Predictions of a model fitted to DFT.

Calculations on Br2Cs2ITl (space group I4/mmm, #139) with ML-r²SCAN+rVV10 shifted to the HSE06 gap yield a Vd of 15.6.